{"formula": "monolayer PbI2 on NbN(100)", "xc": "ML-r2SCAN+rVV10 with HSE06 band edges", "remark": "this method failed a lab check", "n-SBH [eV]": 0.09}
{"formula": "Ca2NbN3", "sg": "C2/c", "case": "(11-1) surface, from the bulk band edges", "xc": "ML-r²SCAN", "ionization potential [eV]": 3.08}